All results below come from a machine-learned surrogate that estimates what the named method would give; none is a calculation or measurement. Some random noise has been added.

This section concerns the Ti-O pair (Ti(Ga)–O(i)) in GaAs, whose binding energy (positive if they attract) (between neutral defects) in ML-estimated DFT-HSE06 is 1.63 eV.
Property: binding energy (positive if they attract) (between neutral defects); system: Nb on Ge's site next to interstitial Pt in zinc-blende SiGe (F-43m, an ordered alloy); ML-estimated DFT-HSE06 value: 2.5 eV.
The entry for a single molybdenum interstitial bound to a dopant-vacancy complex of composition Sn4V in diamond-cubic germanium records the ML-estimated DFT-HSE06 interstitial detachment energy (cost of moving the added interstitial far from the cluster, all species neutral) as 2.1 eV.
Modelling C_Be–Na_Be in wurtzite beryllium monoxide with ML-estimated DFT-HSE06, one finds that the binding energy of the complex for neutral defects (positive = bound) is 7.17 eV.
The table lists the ML-estimated r²SCAN+rVV10 relaxed separation work for W (110) in contact with TaN-terminated Ta2N (10-11) across an interface containing oxygen at 1/4 monolayer coverage (remark: this method has passed no lab check, and failed one on pairs that react) as 3.1 J m-2.
Property: work of separation (relaxed, with the impurity staying on whichever surface gives the lower energy); system: Li (110) on Mo2C (111) with 8.2 atoms of hydrogen per square nanometre where the two meet (remark: not checked against measurements); ML-estimated DFT-r2SCAN value: about 2.52 J m-2.
Our ML-estimated DFT-HSE06 estimate of the binding energy (positive if they attract) (between neutral defects) for a Bi atom occupying a C lattice site next to an interstitial S atom in 3C-SiC (F-43m) is 2.1 eV.
As for the V_O–P_O center in o-hafnium dioxide (Pca21), the pairing energy (neutral defects, energy released on pairing) with ML-estimated DFT-HSE06 comes out at 3.2 eV.
As for the (Bi_Ge–Pt_Ge) defect complex in α-germanium, the Eb for neutral pair from neutral constituents (positive = bound) with ML-estimated DFT-HSE06 comes out at 1.4 eV.
Based on ML-estimated DFT-r2SCAN, the work of separation (relaxed, with the impurity staying on whichever surface gives the lower energy) for the Os (0001)-on-ZrO2-terminated BaZrO3 (001) interface carrying nitrogen impurities at 6.6e14 cm⁻² (remark: not checked against measurements) is estimated at 0.5 J m-2.
The energy of segregation (dopant at the optimal interface site minus dopant in the semiconductor) that ML-estimated DFT-r2SCAN assigns to a single oxygen interstitial at the interface that Si (001) forms with Al0.6Si0.4O1.7 (remark: an idealized interface; a learned potential made the glass) is -1.1 eV.
In this work, the total neutral-cluster binding energy for the In2CV cluster in Si at the ML-estimated DFT-HSE06 level is 3.8 eV.
The ML-estimated DFT-r2SCAN value of the segregation energy (energy change on moving the dopant from inside the semiconductor to its most stable interface site) for bismuth on the Si sublattice where Pd meets Si (111) (remark: an idealized interface) is about -1.3 eV.
